Estimated by a model fitted to DFT

Q: What does estimated r²SCAN+rVV10 give for a BaMg2As2(0001)/CdTe(111)A stack?
A: The work per unit area to separate the interface into two free surfaces is 0.82 J m-2.

Q: What does estimated r²SCAN+rVV10 give for a MoSi2(101)/SrF2(110) stack (remark: this method failed a lab check: work of separation)?
A: The work per unit area to separate the interface into two free surfaces is 0.65 J m-2.

Task: estimate the estimated r²SCAN+rVV10 result for Cmc21 K2Se3(100) on F-43m InAs(110).
Answer: work per unit area to separate the interface into two free surfaces 0.63 J m-2

Q: What does estimated r²SCAN+rVV10 give for a Pd(100)/MoP(10-11) stack?
A: The work per unit area to separate the interface into two free surfaces is 4 J m-2.

Q: What does estimated r²SCAN+rVV10 give for Fd-3m YPt2(111) on Pnnm NiSb2(101)?
A: The work per unit area to separate the interface into two free surfaces is 2.31 J m-2.

Q: What does estimated r²SCAN+rVV10 give for a ZnPtF6(01-12)/rhombohedral Ga2O3(01-12) stack?
A: The work per unit area to separate the interface into two free surfaces is 0.98 J m-2.

Task: estimate the estimated r²SCAN+rVV10 result for a NaTmS2(10-14)/NaHoS2(10-14) stack.
Answer: work per unit area to separate the interface into two free surfaces 1.31 J m-2

Q: What does estimated r²SCAN+rVV10 give for P63/mmc Mg(0001) on R-3m RbDyO2(10-11) (remark: this method failed a lab check: work of separation)?
A: The work per unit area to separate the interface into two free surfaces is 0.31 J m-2.